Rough figures, taken from calculations and perturbed at random

corundum (Al₂O₃), nearest-neighbor F(O)–Oᵢ pair | approximate HSE06 (remark: F_O–O_i(-1) has rearranged away from the named sites) | binding energy (positive if they attract) (Fermi level at mid-gap) 3.13 eV
monoclinic HfO₂, nearest-neighbor S(O)–Cuᵢ pair | approximate HSE06 (remark: the host may rearrange around S_O–Cu_i(+8); S_O–Cu_i(+8) may not be converged; the host may rearrange around S_O(+6); S_O(+6) may not be converged; a level of S_O–Cu_i may be missing) | binding energy (positive if they attract) (S_O(+6) + Cu_i(+2) → S_O–Cu_i(+8)) -2.61 eV